Predictions of a model fitted to DFT for known or invented materials (not simulated directly)

When a (111)-oriented CoNi₃Si₈ surface (space group Pm3̄m, No. 221) is calculated with an ML model of the study of adsorption in HSE06+D4 (starting from r2SCAN's structures), the adsorption energy of OH by HSE06+D4 is -0.61 eV.

We ran ML-HSE06 hybrid DFT on Y₃Mg₃Sb₆RhAu₃ (space group I4̄m2, No. 119) and found that its predicted band gap is 0.00 eV.

When non-crystalline Sb₅Se₉₅ is calculated with ML-r2SCAN meta-GGA (remark: a learned potential made the glass), the static dielectric constant is 9.5.

When the Zn_Se defect in BeZnSe₂ (space group R3m, No. 160) is calculated with ML-DD-RSH-CAM (remark: further charges may be stable), the transition level above valence band (+1/0) is 2.15 eV.